Provenance: each value below was estimated by a machine-learned model emulating the named method, and none was calculated or measured. Some random noise has been added.

With ML-estimated HSE06, the Eb for neutral pair from neutral constituents (positive means attraction) for a complex of an Al interstitial defect and a F interstitial defect in α-SnO (P4/nmm) is about 0.6 eV.
This section concerns Bi on O's site next to Pd on Al's site in rhombohedral LaAlO3 (R-3c), whose E$_{bind}$ (neutral defects, positive = bound) in ML-estimated HSE06 is 1.32 eV.
Density functional theory with ML-estimated HSE06 puts the binding energy of the complex (neutral defects, positive means attraction) for a substitutional Cl impurity at the O site neighboring N at an interstitial site in θ-Al₂O₃ (C2/m) at 2.2 eV.
For Pd on Ge's site next to Si on Ge's site in alpha-quartz GeO2 (P3121), ML-estimated HSE06 gives the association energy (> 0 is attractive) for neutral pair from neutral constituents as 0.87 eV.
ML-estimated HSE06 predicts the binding energy (positive if they attract) (between neutral defects) for a nearest-neighbor Br_O–Mn_Sc pair in C-type Sc2O3 to be about 1.5 eV.
ML-estimated HSE06 predicts the binding energy of the complex (positive if bound) for neutral defects for Ag(i)-Cl(O) in θ-Al2O3 (C2/m) to be -0.6 eV.
With exchange and correlation described by ML-estimated HSE06, the binding energy E_b (neutral pair from neutral constituents, positive = bound) for interstitial Au next to interstitial Ru in zinc-blende ZnS (F-43m) is 1.8 eV.
Here the binding energy Eb for neutral pair from neutral constituents (> 0 is attractive) for the complex formed by Br on the Se site and Sn on the Zn site in zincblende zinc monoselenide (F4̄3m, cubic) is given by ML-estimated HSE06 as about 0.9 eV.
The ML-estimated HSE06 value of the association energy for neutral defects (energy cost of separating the pair) for a palladium-on-tin substitution complexed with a chlorine-on-oxygen substitution in tetragonal tin monoxide is 2.34 eV.
Using ML-estimated HSE06, we find that the Eb (neutral pair from neutral constituents, > 0 is attractive) for V_Zn-Fe_i in B4 ZnO is 5.71 eV.
Checked the ML-estimated HSE06 binding energy (positive if they attract) (between neutral defects) for Ti<sub>i</sub>–Cl<sub>i</sub> in 2H-tungsten diselenide and got about 1.61 eV.
For reference, the ML-estimated HSE06 pair binding energy (neutral charge states, negative if unbound) for Sr occupying one Mo site immediately neighbouring the N_S substitutional defect in monolayer molybdenum disulfide is 0.9 eV.
ML-estimated HSE06 puts the pairing energy for neutral pair from neutral constituents (energy released on pairing) for substitutional F on the O site adjacent to substitutional Fe on the Hf site in HZO (Pc, No. 7, ordered alloy) at 4.9 eV.
ML-estimated HSE06 pairing energy (neutral pair from neutral constituents, energy cost of separating the pair) for P substituting for Ti complexed with a Ti interstitial (P$_\text{Ti}$–Ti$_\text{i}$) in anatase (titanium dioxide): about 0.7 eV.
For the complex binding energy (neutral pair from neutral constituents, > 0 is attractive) of a pair made of a fluorine-on-oxygen substitution and a carbon-on-lanthanum substitution (F_O–C_La) in rhombohedral LaAlO3, ML-estimated HSE06 yields about 1.11 eV.
